Machine-learning estimates, not calculations

We ran ML-HSE06 on a complex of the Al monovacancy and a single Li atom replacing Al at nearest-neighbour separation in α-Al2O3 and found that its pair binding energy at total charge -5 is -1.96 eV.